Surrogate-model predictions

When CsCl-type TmTl (100)/tetragonal CuBSe2 (101) is calculated with ML-r²SCAN+rVV10 (remark: this method failed a lab check: work of separation), the interface separation energy is 2.58 J/m².

We ran ML-r²SCAN+rVV10 on Im-3m Na(110) on Pnnm PtGe2(101) and found that its interface separation energy is 1.42 J/m².

When trigonal Rb2PtC2 (10-10)/tetragonal WO3 (001) is calculated with ML-r²SCAN+rVV10, the interface separation energy is 0.83 J/m².

When tetragonal CoPt (101)/cuprite Cu2O (111) is calculated with ML-r²SCAN+rVV10 (remark: this method failed a lab check: work of separation), the interface separation energy is 2.14 J/m².

We ran ML-r²SCAN+rVV10 on cubic CaS (100)/perovskite KMgH3 (100) and found that its interface separation energy is 0.36 J/m².

We ran ML-r²SCAN+rVV10 on NaCl-type NaH (100)/tetragonal SrWO4 (101) and found that its interface separation energy is 0.5 J/m².

We ran ML-r²SCAN+rVV10 on fcc Pt (100)/tetragonal InGaP2 (100) [zincblende (110)] (remark: this method failed a lab check: work of separation) and found that its interface separation energy is 3.5 J/m².

We ran ML-r²SCAN+rVV10 on cubic LaZn (110)/tetragonal TiAl3 (001) and found that its interface separation energy is 2.58 J/m².

When Pb (001)/V-terminated SrVO3 (001) (cubic perovskite structure) is calculated with ML-r²SCAN+rVV10 (remark: this method has passed no lab check, and failed one on pairs that react), the work of interfacial separation per unit area is 0.59 J/m².

We ran ML-r²SCAN+rVV10 on α-W (111)/CrB-type NiB (010) and found that its interface separation energy is 4.09 J/m².

We ran ML-r²SCAN+rVV10 on trigonal IrGe4 (0001)/kagome CoSn (0001) and found that its interface separation energy is 3.21 J/m².

When orthorhombic BaPd (010)/hexagonal Co (0001) is calculated with ML-r²SCAN+rVV10, the interface separation energy is 1.67 J/m².

We ran ML-r²SCAN+rVV10 on TaN (10-10) (P-6m2)/cubic VN (100) and found that its interface separation energy is 3.18 J/m².

We ran ML-r²SCAN+rVV10 on Al (111)/C (111) (diamond structure) (remark: this method failed its lab check) and found that its work of interfacial separation per unit area is 0.78 J/m².

We ran ML-r²SCAN+rVV10 on trigonal La2O2S (0001)/rhombohedral Sr2NBr (0001) and found that its interface separation energy is 0.26 J/m².

We ran ML-r²SCAN+rVV10 on hexagonal Cd (10-11)/cubic RuAl (110) and found that its interface separation energy is 2.61 J/m².